Learned estimates of DFT results for possibly hypothetical materials (not simulated directly).

Calculations on a-CaTiZr (atomic ratio Ca:Ti:Zr = 69:18:13) with ML-r²SCAN (remark: a learned potential made the glass; the modulus is about 15% above a fully relaxed glass's) yield a Young's modulus of 21.5 GPa.
With ML-r2SCAN+rVV10, quasi-harmonic to first order, we obtain for Ba₂Ga₂Se₅ in Pbca a mean linear thermal expansion at 300 K by r2SCAN of 14.6 10⁻⁶/K.
With ML-r²SCAN, we obtain for a (0001) slab of Sc₆Ti₂O₁₃ in R3̄ an ionization energy of 6.73 eV.
With ML-r²SCAN, we obtain for Pb in Au at 900 K a free energy of segregation to grain boundaries of -0.44 eV.